compound; space group; functional; C13 [GPa]
Sc2Ti7CrB12C2; C2/c, no. 15; ML-r2SCAN meta-GGA; 92